ML-HSE06 with spin–orbit coupling gives the junction between SiGe (25% Ge) and SiGe (3.125% Ge), coherently strained to (001)-oriented Si$_{0.46875}$Ge$_{0.53125}$ (remark: this method failed a lab check) a valence band offset of Si$_{0.75}$Ge$_{0.25}$ with respect to Si$_{0.96875}$Ge$_{0.03125}$ of 0.11 eV.
ML-r²SCAN+U+rVV10 gives SnVO$_2$ (Pnnm) a ΔE$_f$ of -1.84 eV per atom.
ML-r²SCAN+rVV10 with HSE06 band edges gives a Ru (11-20) contact to 1L GaSe (remark: this method failed a lab check) a Schottky barrier height for electrons of 1.04 eV.
ML-DFT-r2SCAN gives CaMg4ZnW2N8 (P21/m) an elastic shear modulus of 52 GPa.